These calculated values have been blurred a little, so none is exact

When the point defect Mn$_{\mathrm{i}}$ in diamond cubic silicon is calculated with approximate HSE, the transition level above valence band (+1/0) is 0.86 eV. We ran approximate HSE on the (C$_{\mathrm{O}}$ + Ge$_{\mathrm{Al}}$) complex in alpha-alumina (remark: C_O–Ge_Al(+4) may not be converged; C_O–Ge_Al(+3) has rearranged away from the named sites; the host may rearrange around C_O–Ge_Al(+4)) and found that its transition level below conduction band (+4/+3) is 6.91 eV. When the (B$_{\mathrm{Si}}$ + Cu$_{\mathrm{i}}$) complex in quartz (silica) (P3$_2$21) is calculated with approximate HSE, the binding energy (positive if they attract) (B_Si(-1) + Cu_i(+1) → B_Si–Cu_i(0)) is 1.32 eV. When the (S$_{\mathrm{O}}$ + Ta$_{\mathrm{Hf}}$) complex in monoclinic hafnium oxide is calculated with approximate HSE (remark: a level of S_O–Ta_Hf may be missing), the binding energy (positive if they attract) (between neutral defects) is 0.37 eV. We ran approximate HSE on the (N$_{\mathrm{O}}$ + Ta$_{\mathrm{Hf}}$) complex in ordered Hf$_{0.5}$Zr$_{0.5}$O$_2$ (Pc) (alloy with ordered site occupancy) and found that its binding energy (positive if they attract) (N_O(+2) + Ta_Hf(+1) → N_O–Ta_Hf(+3)) is 0.31 eV. When Mg on Zr's site next to Y on Zr's site in monoclinic ZrO2 (P21/c) is calculated with approximate HSE, the transition level above valence band (0/-1) is 1.18 eV. We ran approximate HSE on the (Al$_{\mathrm{Ga}}$ + Ga$_{\mathrm{i}}$) complex in beta-gallium oxide and found that its binding energy (positive if they attract) (between neutral defects) is -0.09 eV. When the point defect P$_{\mathrm{N}}$ in wurtzite gallium nitride is calculated with approximate HSE, the transition level above valence band (+1/0) is 0.17 eV. We ran approximate HSE on the (Be$_{\mathrm{Si}}$ + N$_{\mathrm{C}}$) complex in 4H-silicon carbide and found that its binding energy (positive if they attract) (Fermi level at the conduction band's bottom) is 1.88 eV. When Hf migration by the vacancy mechanism in BN (F-43m) (zinc-blende, on B's site, paired with a vacancy of B, charge -2) is calculated with approximate r²SCAN, the migration barrier (in all three dimensions) is 4.61 eV. We ran approximate HSE on the (Ca$_{\mathrm{Al}}$ + H$_{\mathrm{i}}$) complex in wurtzite aluminum nitride and found that its transition level above valence band (0/-2) is 3.92 eV. When the (Li$_{\mathrm{Zn}}$ + Si$_{\mathrm{Ga}}$) complex in InGaZnO$_4$ (IGZO) (P2/m) (alloy with ordered site occupancy) is calculated with approximate HSE, the binding energy (positive if they attract) (Li_Zn(-1) + Si_Ga(+1) → Li_Zn–Si_Ga(0)) is 0.43 eV. We ran approximate HSE on migration of the B interstitial in orthorhombic disilicon dinitride oxide (Cmc2$_1$) (+3 charge state) and found that its migration barrier (along [0 0 1]) is 1.97 eV.